Estimated by a model fitted to DFT

Task: estimate the ML-r²SCAN+rVV10 result for the Mo2N(100) [I41/amd]/Y2BiO2(103) [I4/mmm] interface.
Answer: work of separation per unit area 1.96 J m⁻²

Task: estimate the ML-r²SCAN+rVV10 result for the LiPd(0001) [P-6m2]/Sr(0001) [P63/mmc] interface.
Answer: work of separation per unit area 2.58 J m⁻²

Task: estimate the ML-r²SCAN+rVV10 result for Pm-3n V3Sn(111) on Fm-3m K2SnCl6(111) (remark: this method failed a lab check: work of separation).
Answer: work of separation per unit area 1.89 J m⁻²

Q: What does ML-r²SCAN+rVV10 give for the Ta4AlC3(0001) [P63/mmc]/Te2O5(001) [P21] interface (remark: this method failed a lab check: work of separation)?
A: The work of separation per unit area is 3.35 J m⁻².

Q: What does ML-r²SCAN+rVV10 give for the Pd2Si(10-10) [P-62m]/PbF2(111) [Fm-3m] interface (remark: this method failed a lab check: work of separation)?
A: The work of separation per unit area is 0.83 J m⁻².

Q: What does ML-r²SCAN+rVV10 give for the YbIn(111) [Pm-3m]/Ti(0001) [P63/mmc] interface?
A: The work of separation per unit area is 2.79 J m⁻².

Task: estimate the ML-r²SCAN+rVV10 result for the MoO2(10-1) [P21/c]/YRh2(110) [Fd-3m] interface.
Answer: work of separation per unit area 2.84 J m⁻²

Task: estimate the ML-r²SCAN+rVV10 result for the V2O5(001) [P21/m]/Ac2O3(0001) [P-3m1] interface.
Answer: work of separation per unit area 1.76 J m⁻²

Task: estimate the ML-r²SCAN+rVV10 result for the CuAl(001) [C2/m]/LaLuO3(100) [Pnma] interface (remark: this method failed a lab check: work of separation).
Answer: work of separation per unit area 1.5 J m⁻²

Task: estimate the ML-r²SCAN+rVV10 result for Im-3m W(111) on P63/mmc MnAs(10-11).
Answer: work of separation per unit area 3.46 J m⁻²

Q: What does ML-r²SCAN+rVV10 give for the Nb2GaC(0001) [P63/mmc]/ZrPtGe(100) [Pnma] interface?
A: The work of separation per unit area is 4.18 J m⁻².

Task: estimate the ML-r²SCAN+rVV10 result for P6/mmm FeSn(0001) on Fm-3m Ir2P(111).
Answer: work of separation per unit area 3.56 J m⁻²

Q: What does ML-r²SCAN+rVV10 give for the Pd(100) [Fm-3m]/TiGa3(001) [I4/mmm] interface?
A: The work of separation per unit area is 4.22 J m⁻².

Task: estimate the ML-r²SCAN+rVV10 result for Cd(0001) in contact with Li2SiO3(100) (remark: this method failed a lab check: a work of adhesion's change between two substrates).
Answer: interface separation energy 0.3 J m⁻²

Q: What does ML-r²SCAN+rVV10 give for I41/a AgTcO4(101) on Pnma BiCuS2(001)?
A: The work of separation per unit area is 0.55 J m⁻².

Q: What does ML-r²SCAN+rVV10 give for the Ag(111) [Fm-3m]/TiW(110) [Fd-3m] [bcc (110)] interface?
A: The work of separation per unit area is 2.92 J m⁻².